Rough figures, taken from calculations and perturbed at random.

Next is diffusion of the O$_{\mathrm{N}}$-V$_{\mathrm{N}}$ complex in TiN, where approximate DFT-r2SCAN puts the energy barrier for three-dimensional migration at 3.05 eV.
For the migration energy in the (0 0 1) plane of interstitial Al (Al$_{\mathrm{i}}$) diffusion in ZnO (q=+3) (remark: In r2SCAN a form with the displaced host atom further from the guest, or the host further rearranged, lies up to 0.3 eV below the lowest compact form), approximate DFT-HSE06 yields about 1.61 eV.
The entry for Zr migration by the interstitial mechanism in BN (P63/mmc, hexagonal, charge +2, unpaired electrons: 2) records the approximate DFT-HSE06 migration energy in the (0 0 1) plane as about 1.03 eV.
For the energy barrier for three-dimensional migration for diffusion of the Sc$_{\mathrm{B}}$-V$_{\mathrm{B}}$ complex in zinc-blende BAs (F-43m, No. 216, q=-3), the approximate DFT-r2SCAN value is 4.17 eV.
Our approximate DFT-HSE06 estimate of the energy barrier for three-dimensional migration for interstitial Au (Au$_{\mathrm{i}}$) diffusion in ordered zinc-blende Si$_{0.5}$Ge$_{0.5}$ (F-43m, No. 216, q=+1) is about 0.2 eV.
Note that the approximate DFT-HSE06 energy barrier for three-dimensional migration for Sn migration by the interstitial mechanism in InP (F-43m, zinc-blende, charge 0) is 0.63 eV.
The approximate DFT-r2SCAN energy barrier for three-dimensional migration for interstitial F (F$_{\mathrm{i}}$) diffusion in anatase TiO$_{2}$ (I4$_{1}$/amd, No. 141, q=-1) is 0.18 eV.
Within the approximate DFT-r2SCAN approximation, the energy barrier for three-dimensional migration for interstitial K (K$_{\mathrm{i}}$) diffusion in ZnTe (q=+1) (remark: The lowest form's or the saddle's largest moves, in the smaller cell and then in HSE06, add up to over 0.8 Å, so HSE06's value is less sure) takes the value about 1.24 eV.
